According to ML-r2SCAN+rVV10, Ca2SI2 (space group R-3m) has a hole mass (along c) of 1.28 m_e. At the ML-r2SCAN+rVV10 level, trigonal LiSrScBr6 (space group P-31c) shows a hole mass (along c) of 1.47 m_e.